{"compound": "WN(10-10) (P-6m2)/Al2TiO5(010) (Cmcm)", "method": "ML-r²SCAN+rVV10 with HSE06 band edges", "remark": "this method failed a lab check", "electron barrier [eV]": 0.7}
{"compound": "hexagonal Ir3Si2Sb", "space_group": "P-62m", "method": "ML-DFT (r2SCAN)", "bulk modulus [GPa]": 217}
{"compound": "orthorhombic Ni5Ca2Ge3C", "space_group": "Pnma", "system": "neutral C vacancy, C-rich", "method": "ML-DFT (r2SCAN)", "formation energy [eV]": 0.4}
{"compound": "tetragonal VO5P", "space_group": "I4mm", "method": "ML-hybrid DFT (HSE06)", "predicted band gap [eV]": 3.1}
{"compound": "selenium in aluminum at 850 K", "method": "ML-DFT (r2SCAN)", "free energy of segregation to grain boundaries [eV]": -0.9}
{"compound": "orthorhombic W2VNbS8", "space_group": "Pmm2", "method": "ML-r²SCAN+rVV10", "plasma frequency [eV]": 1.2}
{"compound": "Mn8P2H14O21", "space_group": "C2/m", "method": "ML-r²SCAN+U+rVV10", "hole mass [m_e]": 15}
{"compound": "ZnCr2O4(100) (Fd-3m)/NaCl(100) (Fm-3m)", "method": "ML-r²SCAN+rVV10", "remark": "this method failed a lab check", "work of separation [J/m²]": 0.8}
{"compound": "Si-Ba-O-N glass (cation ratio Si:Ba = 75:25, N/(N+O) = 0.72)", "method": "ML-DFT (r2SCAN)", "remark": "a learned potential made the glass", "static dielectric constant": 10}
{"compound": "AlI2 homobilayer", "method": "ML-r²SCAN+rVV10", "remark": "this method failed a lab check", "work of separation [J/m²]": 0.16}
{"compound": "tetragonal Mg2YGdO2S2", "space_group": "P4mm", "method": "ML-hybrid DFT (HSE06)", "predicted band gap [eV]": 0.7}
{"compound": "AlGaSb2(001)/La5Si3 interface", "method": "ML-r²SCAN with HSE06 band edges", "remark": "this method failed a lab check", "electron barrier [eV]": 0.1}
{"compound": "a-Sr0.9Al0.1O1.05 on a 4H-SiC substrate", "method": "ML-r²SCAN with hybrid band edges", "remark": "a learned potential made the glass; this method failed a lab check", "electron barrier [eV]": -0.4}
{"compound": "amorphous Si54Na19B17Al10 oxynitride with 30% N", "method": "ML-r²SCAN with HSE06's shift", "remark": "a learned potential made the glass; this method failed a lab check", "predicted Tauc gap [eV]": 5.5}
{"compound": "Hf2ON2", "space_group": "P1", "system": "interstitial Na", "method": "an ML model of the study of a defect (r²SCAN, against HSE06's band edges)", "remark": "further charges may be stable", "defect's formation energy in mid-gap, under the growth that favours it [eV]": 2.4}
{"compound": "Sr5V3O12Cl", "space_group": "P63/m", "method": "ML-DFT (r2SCAN)", "hole mass [m_e]": 11}
{"compound": "Zn2InTi2NbO10", "space_group": "P-1", "method": "ML-DFT (r2SCAN)", "predicted band gap [eV]": 3.0}
{"compound": "ZrMo2(100) (Fd-3m)/NiSb2(101) (Pnnm)", "method": "ML-r²SCAN+rVV10", "remark": "this method failed a lab check", "work of separation [J/m²]": 3.4}
{"compound": "orthorhombic Ta3HfB4", "space_group": "Pmm2", "method": "ML-DFT (r2SCAN)", "shear modulus [GPa]": 219}
{"compound": "monoclinic V3SrO8", "space_group": "Cm", "system": "Mg atom occupying a Sr lattice site, optimal growth conditions for forming the defect", "method": "ML-r²SCAN with HSE06 band edges", "remark": "further charges may be stable", "formation energy with Fermi level in mid gap [eV]": 1.2}
{"compound": "monoclinic Ba2CoO6H6", "space_group": "P2_1/c", "method": "ML-r²SCAN+U", "predicted band gap [eV]": 3.6}
{"compound": "orthorhombic Pd6Cu3Zn9Y20Ba2", "space_group": "Pmm2", "method": "ML-DFT (r2SCAN)", "plasma frequency [eV]": 2.1}
{"compound": "LaPt2(110) (Fd-3m)/CdZnTe2(001) (P-4m2) [zincblende (100)]", "method": "ML-r²SCAN+rVV10 with HSE06 band edges", "remark": "this method failed a lab check", "electron barrier [eV]": 0.6}
{"compound": "CuAlO(SbO4)", "space_group": "P21/m", "method": "ML-r²SCAN+U+rVV10", "bulk modulus [GPa]": 125}